Rough figures, taken from calculations and perturbed at random

approximate HSE06 gives hydrogen at an interstitial site next to a silicon vacancy in c-elemental silicon an E_bind (positive means attraction) for neutral pair from neutral constituents of 2.61 eV. approximate HSE06 predicts that S on N's site next to interstitial N in wurtzite GaN (P63mc) has an E_bind (positive means attraction) for Fermi energy at mid-gap of -0.81 eV. approximate HSE06 gives hydrogen at an interstitial site next to an oxygen monovacancy in periclase (magnesium monoxide) (remark: the atom fills the vacancy) an E_bind (positive means attraction) for Fermi energy at mid-gap of 3.05 eV. approximate HSE06 predicts that scandium on the zirconium site next to calcium on the zirconium site in m-zirconium(IV) oxide (remark: the host may rearrange around Ca_Zr–Sc_Zr(0); the host may rearrange around Ca_Zr(0)) has an E_bind (positive means attraction) for Ca_Zr⁰ + Sc_Zr⁰ → (Ca_Zr–Sc_Zr)⁰ of 0.37 eV. approximate HSE06 predicts that an oxygen monovacancy next to scandium on the hafnium site in monoclinic hafnium(IV) oxide (remark: the host may rearrange around Sc_Hf(+1)) has an E_bind (positive means attraction) for Fermi level at the host's own trapped hole's level of 0.57 eV. approximate HSE06 predicts that yttrium on the hafnium site next to nitrogen on the oxygen site in hafnium(IV) silicate (No. 141) has an E_bind (positive means attraction) for N_O⁺ + Y_Hf⁻ → (N_O–Y_Hf)⁰ of 0.66 eV. approximate HSE06 gives hydrogen at an interstitial site next to niobium on the tungsten site in 2H-tungsten(IV) selenide an E_bind (positive means attraction) for neutral pair from neutral constituents of 1.66 eV. approximate HSE06 predicts that Si on In's site next to interstitial F in bixbyite In2O3 (Ia-3) (remark: Si_In–F_i(0) is lower with its parts further apart; Si_In–F_i can rearrange into a lower defect; F_i can rearrange into a lower defect) has an E_bind (positive means attraction) for neutral pair from neutral constituents of 1.79 eV. approximate HSE06 gives zinc on the aluminum site next to nitrogen on the oxygen site in sapphire (aluminum(III) oxide) an E_bind (positive means attraction) for N_O²⁺ + Zn_Al⁰ → (N_O–Zn_Al)²⁺ of 2.12 eV. approximate HSE06 gives Hf on Al's site next to Sr on La's site in rhombohedral LaAlO3 (R-3c) an E_bind (positive means attraction) for Fermi energy at the conduction band edge of 0.39 eV. approximate HSE06 gives a native oxygen interstitial next to sulfur on the oxygen site in alpha-quartz silicon(IV) oxide an E_bind (positive means attraction) for neutral pair from neutral constituents of 2.51 eV. approximate HSE06 predicts that Ca on Y's site next to a vacancy of Y in cubic Y2O3 (Ia-3) (remark: the host may rearrange around Ca_Y–v_Y(-1)) has an E_bind (positive means attraction) for Ca_Y⁻ + V_Y⁰ → (Ca_Y–V_Y)⁻ of 0.24 eV. approximate HSE06 predicts that hydrogen at an interstitial site next to hafnium on the aluminum site in wurtzite aluminium nitride has an E_bind (positive means attraction) for Hf_Al⁰ + Hᵢ⁻ → (Hf_Al–Hᵢ)⁻ of 0.81 eV. approximate HSE06 predicts that arsenic on the tellurium site next to silver on the cadmium site in zinc-blende cadmium(II) telluride (remark: the host may rearrange around Ag_Cd–As_Te(0)) has an E_bind (positive means attraction) for neutral pair from neutral constituents of 0.97 eV. approximate HSE06 predicts that hydrogen at an interstitial site next to potassium on the tin site in α-tin(II) oxide (No. 129) has an E_bind (positive means attraction) for K_Sn⁻ + Hᵢ⁺ → (K_Sn–Hᵢ)⁰ of 0.42 eV. approximate HSE06 gives titanium on the hafnium site next to lanthanum on the zirconium site in hafnium zirconate (No. 7) (ordered alloy phase) an E_bind (positive means attraction) for La_Zr⁻ + Ti_Hf⁻ → (La_Zr–Ti_Hf)²⁻ of 0.05 eV. approximate HSE06 predicts that fluorine on the oxygen site next to aluminum on the gallium site in indium gallium zinc oxide (No. 10) (ordered alloy phase) has an E_bind (positive means attraction) for neutral pair from neutral constituents of 0 eV. approximate HSE06 gives B on C's site next to Si on C's site in 4H-SiC (P63mc) an E_bind (positive means attraction) for B_C⁰ + Si_C⁰ → (B_C–Si_C)⁰ of 0.64 eV. approximate HSE06 predicts that Hf on Si's site next to O on N's site in beta-Si3N4 (P63/m) has an E_bind (positive means attraction) for Hf_Si⁰ + O_N⁺ → (Hf_Si–O_N)⁺ of 0.64 eV. approximate HSE06 gives nitrogen on the oxygen site next to nitrogen on the oxygen site in rutile germanium(IV) oxide (No. 136) an E_bind (positive means attraction) for Fermi energy at mid-gap of -0.23 eV. approximate HSE06 predicts that B on Ga's site next to Sn on Ga's site in zinc-blende GaAs (F-43m) has an E_bind (positive means attraction) for B_Ga⁰ + Sn_Ga⁺ → (B_Ga–Sn_Ga)⁺ of 0.43 eV. approximate HSE06 predicts that tellurium on the antimony site next to beryllium on the gallium site in cubic gallium(III) antimonide has an E_bind (positive means attraction) for Be_Ga⁻ + Te_Sb⁺ → (Be_Ga–Te_Sb)⁰ of 0.12 eV. approximate HSE06 gives an arsenic monovacancy next to beryllium on the gallium site in CuAu-I ordered As₂GaIn (ordered alloy phase) an E_bind (positive means attraction) for Be_Ga⁻ + V_As⁺ → (Be_Ga–V_As)⁰ of 0.49 eV. approximate HSE06 predicts that interstitial H next to interstitial H in rutile TiO2 (P42/mnm) (remark: sensitive to the host's soft mode) has an E_bind (positive means attraction) for neutral pair from neutral constituents of 0.25 eV. approximate HSE06 predicts that tantalum on the tin site next to aluminum on the tin site in rutile tin(IV) oxide (No. 136) has an E_bind (positive means attraction) for Fermi energy at the valence band edge of -0.24 eV. approximate HSE06 predicts that a phosphorus–indium divacancy in zinc-blende indium monophosphide (No. 216) (remark: v_In can rearrange into a lower defect) has an E_bind (positive means attraction) for Fermi energy at mid-gap of 2.43 eV.